Source of all values: a machine-learned model estimating the named method's output, not calculations or measurements. Some random noise has been added.

Result for sulfur on a host lattice site sitting between the YSb (rock salt) film and the Si(001) surface (remark: an idealized interface), surrogate DFT (r2SCAN) level, dopant segregation energy (positive if the dopant prefers the semiconductor interior to every interface site): -3.04 eV.
Turning to the Mg(0001)/YF3(010) boundary decorated with sulfur impurities at 5.4e14 cm⁻² (remark: this method failed a lab check: a work of adhesion's change between two substrates), the surrogate r2SCAN+rVV10 relaxed separation work amounts to 0.4 J m-2.
Checked the surrogate hybrid DFT (HSE06) binding energy (neutral pair from neutral constituents, energy cost of separating the pair) for the P-F pair (P<sub>Si</sub>–F<sub>O</sub>) in HfSiO<sub>4</sub> (hafnium orthosilicate) (I4<sub>1</sub>/amd, No. 141) and got 0.5 eV.
According to surrogate DFT (r2SCAN), the segregation energy for ruthenium at an interstitial site at an interface site in the Nb3Ge/SiGe(110) stack (remark: an idealized interface) equals about -2.3 eV.
The entry for the Bi(0001)-on-Pd2Si(0001) interface carrying fluorine at a dose of 1.2e15 cm^-2 (remark: this method has passed no lab check, and failed one on pairs that react) records the surrogate r2SCAN+rVV10 relaxed work of separation as about 0.50 J m-2.
Note on an extra vanadium atom between lattice sites at the interface that Si(001) forms with YGe (remark: an idealized interface): minimum segregation energy (interface minus semiconductor interior, at the most favourable site) with surrogate DFT (r2SCAN) is -0.7 eV.
Modelling fluorine at an interstitial site at an interface site in the CaSi/Si(110) stack (remark: an idealized interface) with surrogate DFT (r2SCAN), one finds that the segregation energy (negative when the best interface site is more stable than a site inside the semiconductor) is -2.9 eV.
For a substitutional tin atom at the interface of amorphous Dy0.9Si0.1O1.55 on SiGe(001) (remark: an idealized interface; a learned potential made the glass), the solute segregation energy (energy with the dopant at its preferred interface site less that with it in the semiconductor) at the surrogate DFT (r2SCAN) level of theory is about 0.0 eV.
For a system consisting of germanium on the Si sublattice placed at the Pb-on-Si(111) interface (remark: an idealized interface), the surrogate DFT (r2SCAN) bulk-to-interface segregation energy is -0.1 eV.
As for interstitial zirconium attached to a complex of one vacancy and four Sn on adjoining lattice sites in silicon (Si), the interstitial binding energy (relative to the existing neutral cluster and a distant neutral interstitial, positive if bound) with surrogate hybrid DFT (HSE06) comes out at 1.1 eV.
The value we adopt for the surrogate hybrid DFT (HSE06) attachment energy (one extra neutral interstitial joining a neutral cluster, positive if bound) of the complex formed when interstitial chromium joins a vacancy whose nearest neighbours include three As in diamond cubic Si is 2.25 eV.
With surrogate DFT (r2SCAN), the relaxed separation work (lower of the values for leaving the impurity on the film or on the substrate) for the Na(110)/OsB2(110) junction incorporating nitrogen at 3.6 atoms per nm² (remark: not checked against measurements) is 1.69 J m-2.
The surrogate hybrid DFT (HSE06) data give the interstitial trapping energy for a cluster of four B substituted next to a vacancy in diamond-cubic Ge (Fd-3m) after capturing the Cl_i defect (remark: all defects neutral) as 4.7 eV.
The surrogate hybrid DFT (HSE06) value of the complex binding energy (neutral defects, positive means attraction) for Mo incorporated on the Ca sublattice adjacent to Ba incorporated on the Ca sublattice in fluorite calcium fluoride is 0.87 eV.
Evaluating the sequential binding energy (energy with which the preformed neutral cluster holds one further neutral interstitial) for the tantalum interstitial added to the dopant-decorated vacancy C4V in diamond-cubic Ge (Fd-3m) with surrogate hybrid DFT (HSE06) gives about 5.7 eV.
Surrogate hybrid DFT (HSE06) | substitutional As paired with substitutional Cd in diamond cubic silicon (Fd-3m) | binding energy for neutral pair from neutral constituents (energy cost of separating the pair) | 1.61 eV
At the surrogate hybrid DFT (HSE06) level, the binding energy (positive if they attract) (between neutral defects) for Au on Ge's site next to interstitial Fe in diamond-cubic Ge (Fd-3m) is 1.1 eV.
The entry for a complex of Hf substituting for Sc and Zn substituting for Sc in cubic Sc2O3 records the surrogate hybrid DFT (HSE06) pair binding energy (positive if bound) for neutral defects as 4.2 eV.
